These calculated values have been blurred a little, so none is exact

Task: estimate the approximate HSE06 result for a hafnium–oxygen divacancy (VHf–VO) in monoclinic hafnium oxide (remark: v_Hf(-4) may not be converged).
Answer: pairing energy (positive = bound) for Fermi energy at mid-gap 3.51 eV

Task: estimate the approximate HSE06 result for N replacing O next to Zn replacing Al (NO–ZnAl) in sapphire (alumina) (remark: N_O–Zn_Al(+4) may not be converged).
Answer: pairing energy (positive = bound) for N_{O} (q = +3) + Zn_{Al} (q = +1) -> (N_{O}-Zn_{Al}) (q = +4) 1.68 eV

Q: What does approximate HSE06 give for a substitutional N atom next to a substitutional Sn atom (NGe–SnGe) in germanium-I?
A: The pairing energy (positive = bound) for N_{Ge} (q = -1) + Sn_{Ge} (q = 0) -> (N_{Ge}-Sn_{Ge}) (q = -1) is 0 eV.

Q: What does approximate HSE06 give for a substitutional Ge atom next to a F interstitial defect (Ge_{Si}–F_{i}) in diamond cubic silicon (Fd-3m)?
A: The pairing energy (positive = bound) for neutral defects is -0.23 eV.

Q: What does approximate HSE06 give for N replacing C next to Sc replacing Si (NC–ScSi) in 4H-silicon carbide?
A: The pairing energy (positive = bound) for neutral defects is 4.17 eV.

Q: What does approximate HSE06 give for Cl on O's site next to N on O's site in beta-Ga2O3 (C2/m)?
A: The pairing energy (positive = bound) for Cl_{O} (q = +1) + N_{O} (q = -1) -> (Cl_{O}-N_{O}) (q = 0) is 1.15 eV.

Q: What does approximate HSE06 give for B replacing Si next to C replacing Si (BSi–CSi) in quartz (silica) (P3221)?
A: The pairing energy (positive = bound) for neutral defects is 0.95 eV.

Task: estimate the approximate HSE06 result for N replacing As next to N replacing As (NAs–NAs) in zinc-blende gallium arsenide (F-43m).
Answer: pairing energy (positive = bound) for N_{As} (q = 0) + N_{As} (q = 0) -> (N_{As}-N_{As}) (q = 0) -0.25 eV